# ML estimates for known or invented materials (not simulated directly)

## a-Ga52Si5Sb43
ML-r2SCAN+D3 results
remark: a learned potential made the glass
energy of formation: -0.22 eV per atom